In place of calculations or measurements, all entries below give a machine-learned model's estimate of what the named method would yield. Some random noise has been added.

What does estimated HSE06 give for the binding energy (cost of moving the two defects far apart, all species neutral) of ZnO (P63mc) with Ni on the Zn sublattice sitting right next to a single Nb atom replacing Zn? 1.91 eV.
[estimated HSE06] The defect-pair binding energy (all species neutral, positive for attraction) for the nearest-neighbour pair of substitutional Y on the Zn site and O occupying one Se site in zinc-blende ZnSe is 1.54 eV.
Here the pair binding energy (neutral charge states, negative if unbound) for the Sn_Si substitutional defect with a single C vacancy as its nearest neighbour in SiC (P63mc) is given by estimated HSE06 as 1.8 eV.
Estimated HSE06 binding energy (separated minus paired, all defects neutral) for the P-on-Si substitution immediately neighbouring the Cu_i defect in zircon, ZrSiO4: 0.73 eV.
Applied to the nearest-neighbour configuration of Te occupying one Sb site and substitutional B on the Ga site in GaSb, estimated HSE06 gives the neutral binding energy (referenced to the two isolated neutral defects, positive if pairing is favoured) as 0.2 eV.
The entry for vanadium occupying one La site adjacent to one As atom in place of a host Al atom in LaAlO3 records the estimated HSE06 defect binding energy (pair and separate parts all uncharged, positive means bound) as 1.3 eV.
Based on estimated HSE06, the pair binding energy for the nearest-neighbour pair of one Pt atom in an interstitial position and one As atom in place of a host Se atom in ZnSe (remark: all defects neutral) is estimated at 2.25 eV.
Method: estimated HSE06; property: binding energy (separated minus paired, all defects neutral); structure: the first-neighbour pair formed by Na at a site normally held by Sn and F occupying one O site in litharge-type SnO; value: about 1.1 eV.
If you need the pair stabilization energy (energy saved by combining two neutral defects into a neutral complex) for an extra vanadium atom on the monolayer and one Li atom adsorbed on the sheet in adjacent positions in the monolayer MoSe2 lattice, estimated HSE06 gives 1.16 eV.
Density functional theory with estimated HSE06 puts the defect binding energy (pair and separate parts all uncharged, positive means bound) for zinc-blende GaAs with Nb substituting for Ga sitting right next to one Se atom in place of a host As atom at 0.2 eV.
At the estimated HSE06 level, the pair stabilization energy (energy saved by combining two neutral defects into a neutral complex) for a single Nb interstitial in the first coordination shell of one Ni atom in an interstitial position in zinc-blende AlAs is about 1.2 eV.
The entry for substitutional Pt on the La site in the first coordination shell of a single C atom replacing O in rhombohedral LaAlO3 records the estimated HSE06 pair dissociation energy (energy needed to split the neutral pair into isolated neutral defects) as 2.16 eV.
The pair stabilization energy (energy saved by combining two neutral defects into a neutral complex) obtained with estimated HSE06 for one Al atom in an interstitial position immediately neighbouring one Y atom in place of a host Cu atom in Cu2O is 0.9 eV.
For the N_O substitutional defect immediately neighbouring Zn substituting for La in La2O3 (P-3m1), the pair binding energy (energy of the isolated neutral defects minus that of the neutral pair) expected from estimated HSE06 is about 0.76 eV.
Estimated HSE06 puts the neutral-state binding energy for a single Pt interstitial next to the Te_O substitutional defect in α-Al2O3 at 1.7 eV.
The estimated HSE06 result for the defect-pair binding energy (all species neutral, positive for attraction) of the 1NN complex of a single Mn interstitial with N at an interstitial site in fluorite CeO2 is about 3.4 eV.
